Estimates, from a fitted model

For each compound: ML-estimated lattice constant c [Å]; ML-estimated enthalpy of formation [eV atom⁻¹]
KBSe2 (space group R-3c): 9.35, -0.73
LuPt5 (space group P6/mmm): 4.225, -0.56
Al₂LaV₃ (space group No. 191): 3.894, -0.24
BiCsO₇Ta₂ (space group No. 123): 12.69, -2.57
Lu2Ni14B (space group P42/mnm): 5.46, -0.30